Surrogate-model predictions

Compound	Symmetry	System	Theory	Remark	Result
tetragonal SrTiO3	I4/mcm, no. 140	pair made of a Lu atom occupying a Sr lattice site and the Ni interstitial	estimated HSE	-	pair binding energy (Fermi level at the host's own trapped hole's level, energy released on pairing) 0.03 eV
monoclinic Ga2O3	-	pair made of a Ca atom occupying a Ga lattice site and the vanadium interstitial	ML-HSE	-	pair binding energy ((Ca_Ga–vanadium_i)^2+ formed from Ca_Ga^1- + vanadium_i^3+, energy released on pairing) 1.46 eV
4H-SiC	-	pair made of a Bi atom occupying a C lattice site and a Cl atom occupying a C lattice site	surrogate HSE	-	pair binding energy ((Bi_C–Cl_C)^0 formed from Bi_C^1- + Cl_C^1+, energy released on pairing) 0.86 eV
zinc-blende GaSb	F-43m	Hf on Ga's site next to a vacancy of Sb	surrogate HSE	-	pair binding energy ((Hf_Ga–Va_Sb)^2+ formed from Hf_Ga^1+ + Va_Sb^1+, energy released on pairing) 0.24 eV
wurtzite AlN	-	pair made of a B atom occupying an Al lattice site and an O atom occupying a N lattice site	ML-estimated HSE	shallow levels aren't counted	transition level ε(1+/1−) measured from the VBM 5.05 eV
wurtzite GaN	P63mc	Ba on Ga's site next to Ge on Ga's site	estimated HSE	-	pair binding energy ((Ba_Ga–Ge_Ga)^0 formed from Ba_Ga^1- + Ge_Ga^1+, energy released on pairing) 0.59 eV
hafnon (HfSiO4)	-	pair made of an Al atom occupying a Hf lattice site and a Si-on-Hf antisite defect	surrogate HSE	shallow levels aren't counted	transition level ε(0/1−) measured from the VBM 1.13 eV
zinc-blende AlAs	F-43m, no. 216	pair made of a Br atom occupying an As lattice site and a Na atom occupying an Al lattice site	ML-estimated HSE	-	pair binding energy ((Br_As–Na_Al)^2- formed from Br_As^0 + Na_Al^2-, energy released on pairing) 0.92 eV
alpha-quartz SiO2	-	pair made of a Fe atom occupying a Si lattice site and a Na atom occupying a Si lattice site	ML-estimated HSE	-	pair binding energy ((Fe_Si–Na_Si)^0 formed from Fe_Si^0 + Na_Si^0, energy released on pairing) 1.78 eV
monoclinic HfO2	P21/c, no. 14	pair made of the K interstitial and the Ni interstitial	ML-HSE	shallow levels aren't counted	transition level ε(3+/2+) measured from the VBM 2.13 eV
wurtzite BeO	P63mc, no. 186	pair made of a Ca atom occupying a Be lattice site and an O-on-Be antisite defect	estimated HSE	shallow levels aren't counted	transition level ε(4−/6−) measured down from the CBM 0.19 eV
zinc-blende ZnS	-	pair made of a Sb atom occupying a Zn lattice site and a Zn-on-S antisite defect	estimated HSE	-	pair binding energy ((Sb_Zn–Zn_S)^2+ formed from Sb_Zn^1+ + Zn_S^1+, energy released on pairing) 0.78 eV